Values estimated by a neural network (not calculations)

Within ML-HSE06 + spin-orbit coupling, AlGaSb (Al content 68.75%)/In0.125Al0.6875Ga0.1875As0.6875Sb0.3125 (substrate: InP(001)) (remark: this method failed a lab check) is found to have a valence band step from the second layer to the first layer of 0.61 eV.
Within ML-HSE06 + spin-orbit coupling, AlAsP (P content 6.25%)/In0.25Al0.75As0.75Sb0.25 (substrate: InP(001)) (remark: this method failed a lab check) is found to have a valence band step from the second layer to the first layer of -0.33 eV.
SiGe (Ge content 84.375%)/Ge (substrate: Si(001)) was studied in ML-HSE06 + spin-orbit coupling (remark: this method failed a lab check), where its valence band step from the second layer to the first layer equals -0.18 eV.
GaAsP (P content 12.5%)/InAlP (In content 6.25%) (substrate: GaAs(001)) was studied in ML-HSE06 + spin-orbit coupling (remark: this method failed a lab check), where its valence band step from the second layer to the first layer equals 0.85 eV.
Within ML-HSE06 + spin-orbit coupling, In0.5Al0.1875Ga0.3125As/InAlP (In content 25%) (substrate: AlP(001)) (remark: this method failed a lab check) is found to have a valence band step from the second layer to the first layer of 1.08 eV.
Within ML-HSE06 + spin-orbit coupling, Al0.5625Ga0.4375As0.3125Sb0.6875/AlAs on InP(001) (remark: this method failed a lab check) is found to have a valence band step from the second layer to the first layer of 0.81 eV.
Within ML-HSE06 + spin-orbit coupling, Hg0.125Zn0.875Te/Hg0.25Zn0.1875Mg0.5625Se on InP(001) (remark: this method failed a lab check) is found to have a valence band step from the second layer to the first layer of 1.32 eV.
AlGaSb (Al content 12.5%)/InGaAs (In content 75%) (substrate: InP(001)) was studied in ML-HSE06 + spin-orbit coupling (remark: this method failed a lab check), where its valence band step from the second layer to the first layer equals 0.73 eV.